Estimated by a model fitted to DFT

Compound & Symmetry & Case & Functional & Binding energy (positive if they attract) (Fermi level at the host's own trapped hole's level) [eV] \\
\hline
monoclinic HfO2 & P21/c & Mn on Hf's site next to interstitial H & estimated HSE06 & -0.39 \\